Estimated by a model fitted to DFT

{"compound": "P4/nmm LaOF(100) on C2/m Al2O3(100)", "method": "ML-estimated r²SCAN+rVV10", "work of separation [J m-2]": 1.01}
{"compound": "Fm-3m Li3Sb(100)/P63/mmc BaAgP(10-10) junction", "method": "ML-estimated r²SCAN+rVV10", "work of separation [J m-2]": 0.8}
{"compound": "Pm-3m CoAl(110) on F-43m HfPdSn(110)", "method": "ML-estimated r²SCAN+rVV10", "remark": "this method failed a lab check: work of separation", "work of separation [J m-2]": 3.22}
{"compound": "Pnma BiF3(100)/R-3m Bi2Te2Se(0001) junction", "method": "ML-estimated r²SCAN+rVV10", "work of separation [J m-2]": 0.31}
{"compound": "Fm-3m Ir2P(100)/R-3m CaUO4(01-12) junction", "method": "ML-estimated r²SCAN+rVV10", "remark": "this method failed a lab check: work of separation", "work of separation [J m-2]": 1.68}
{"compound": "Fm-3m Ag(100)/P-6m2 NbN(10-10) junction", "method": "ML-estimated r²SCAN+rVV10", "work of separation [J m-2]": 1.82}
{"compound": "P-3m1 CaO2H2(0001) on Fdd2 PdF4(100)", "method": "ML-estimated r²SCAN+rVV10", "work of separation [J m-2]": 1.03}
{"compound": "P-6m2 MoP(10-11) on Fd-3m LiGa(111)", "method": "ML-estimated r²SCAN+rVV10", "work of separation [J m-2]": 1.98}
{"compound": "P6/mmm ZrB2(10-11)/Fm-3m HoTe(100) junction", "method": "ML-estimated r²SCAN+rVV10", "work of separation [J m-2]": 1.68}
{"compound": "Fd-3m LaNi2(111)/Pnma Fe3C(010) junction", "method": "ML-estimated r²SCAN+rVV10", "work of separation [J m-2]": 2.9}
{"compound": "P6/mmm YSi2(10-10)/R-3m NaYS2(10-14) junction", "method": "ML-estimated r²SCAN+rVV10", "remark": "this method failed a lab check: work of separation", "work of separation [J m-2]": 0.68}
{"compound": "Pm-3m ErMg(111)/Fm-3m LaSb(100) junction", "method": "ML-estimated r²SCAN+rVV10", "work of separation [J m-2]": 1.56}